Rough figures, taken from calculations and perturbed at random.

Approximate r2SCAN free energy change per solute atom on segregation from the bulk to grain boundaries for Cu with B in solid solution (500 K): -1.2 eV.
Estimated change in n-type Schottky barrier height for In for Si in plane 2 (site 4, with 2 Hf and 4 Si as neighbours) at a contact of amorphous Hf0.50Si0.50 on Si, sample 3 (approximate r2SCAN (VASP, relaxed, force limit: 0.01, spin orbit: False)): about -0.02 eV.
Density functional theory with approximate r2SCAN puts the dopant–vacancy binding energy (positive for a bound pair) for Ag migration by the vacancy mechanism in Ir (Fm-3m, fcc, on Ir's site, paired with a vacancy of Ir) at about 0.16 eV.
The predicted unrelaxed interfacial separation energy per unit area for the largely disordered LaTa–amorphous ZrO2 interface, with 4.5 interfacial O atoms per nm² (remark: a learned potential made the glass), using approximate r2SCAN, is 4.49 J m-2.
For C on O's site next to Y on Zr's site in HfZrO4 (Pc, an ordered alloy), the (+1/-1) transition level above the valence band expected from approximate HSE06 is 3.0 eV.
The predicted upper limit of the migration energy for three-dimensional diffusion for interstitial Pt diffusion in wurtzite aluminum nitride (P63mc, charge state 0), using approximate r2SCAN, is 2.12 eV.
We consider N on O's site next to Nb on Zr's site in monoclinic ZrO2 (P21/c), for which the approximate HSE06 binding energy of the complex for neutral defects (energy cost of separating the pair) is about 3.05 eV.
Going by approximate HSE06, the (0/-1) acceptor level below the conduction band for the Sc_Al–Ca_Al complex in wurtzite aluminum nitride should be about 4.5 eV.
When the GaP/AlGaP (Al content 93.75%) heterojunction, (001) orientation, at the in-plane lattice constant of GaP is treated with approximate HSE06 with spin–orbit coupling, the conduction-band offset (second layer minus the first layer) is -0.42 eV.
[approximate HSE06 with spin–orbit coupling] The segregation energy E_seg from the bulk for the Ga-for-Si substitution at plane 2, site 2 (4-fold coordinated by Si) in a-Ni0.50Si0.50-on-Si contact sample 3 is -0.25 eV.
With the approximate HSE06 functional, the energy to transfer the dopant from the GaSb interior to the interface for C in place of Sb at the interface of InAs on GaSb(001) (1.33×10¹⁴ per cm²) works out to -0.1 eV.
For a system consisting of the NbOs–amorphous ZrO2 interface (remark: a learned potential made the glass), the approximate r2SCAN unrelaxed interfacial separation energy per unit area is about 3.1 J m-2.
Note that the approximate PBE0 (0/-4) transition level above the valence band for F on O's site next to P on Si's site in ZrSiO4 (I41/amd) (remark: some electrons of F_O–P_Si(-4) may be the host's own) is about 6.38 eV.
For interstitial C diffusion in bixbyite yttrium oxide (Ia-3, charge state +4), approximate HSE06 gives the Em (3D) as about 2.08 eV.
The approximate HSE06 value of the (0/-1) acceptor level below the conduction band for Al on Si's site next to Si on Hf's site in HfSiO4 (I41/amd) (remark: Al_Si–Si_Hf can rearrange into a lower defect) is about 6.34 eV.
The approximate HSE06 with spin–orbit coupling (Ansatz) result for the segregation energy E_seg from the bulk of C for Si in the film (site 1, with 6 Ti and 2 Si as neighbours) at a contact of amorphous Ti0.50Si0.50 on Si, sample 11 is about 0.44 eV.
The binding energy of the complex for neutral defects (energy cost of separating the pair) for a vacancy of O next to a vacancy of O in bixbyite In2O3 (Ia-3), according to approximate HSE06, is about 0.9 eV.
The approximate r2SCAN number for the energy to transfer the dopant from the In0.5Al0.5P interior to the interface of Si in place of Al, Ga or In at the interface of In0.5Al0.5P on In0.5Ga0.5P(001) (0.78×10¹⁴ per cm²) is -0.12 eV.
